Estimates, from a fitted model

# ML-estimated thermal conductivity [W m⁻¹ K⁻¹]; ML-estimated Debye temperature Θ_D [K]; ML-estimated Young's modulus [GPa]; ML-estimated shear modulus [GPa]
ZnSi0.97Ge0.03As2 12 349 113 45.1
Cl3In (R-3c, no. 167) 1.7 175 21.8 8.7
S4GeBi2 0.80 205 52 21.5
MgSnP0.36As1.64 3.1 273 62 23.9
Pt2Li2O3 5.8 296 103 40.2
Tl9GdYb3Cs3S12 0.65 148 36.0 14.1
Al0.9Ga0.1As 22 380 105 42.5
Cd0.7Be0.3Te 1.9 187 48.5 18.4
Fe1.9Mg0.1SiO4 (Pnma) 2.9 519 135 52
Ca3Hf6N8O6 5.4 462 263 107
Bi3Fe 4.9 136 53 19.1
ZnGeAsP 10 365 114 45.6
Na7AsC2O2 1.8 320 41.5 17.1
Ga5Lu3O12 7.4 505 234 90
SiGeTe3 1.3 164 31.8 12.3
RuAs1.85V0.15 6.2 407 228 93